Task: estimate the ML-RPBE result for Fe$_5$RhIr$_2$ (001) [C2/m].
Answer: DFT (RPBE) adsorption energy for C* 1.69 eV

Q: What does ML-BEEF-vdW, on RPBE's structures give for the (111) surface of PB [Cmcm]?
A: The ΔE$_{ads}$ of H* (DFT, BEEF-vdW) is -0.22 eV.

Q: What does ML-r²SCAN give for the (12-2) surface of Bi2Pd3RhO8 [P-1]?
A: The E$_{ad}$ of H using r²SCAN is -1.25 eV.

Q: What does ML-RPBE give for NiCuSb$_2$ (10$\bar{1}$0) [P$\bar{3}$m1]?
A: The DFT (RPBE) adsorption energy for H* is 0.15 eV.